Machine-learning estimates for real and hypothetical materials:

[ML-r2SCAN] ScAu on Ga2AsP(110): interface energy = -0.05 J m-2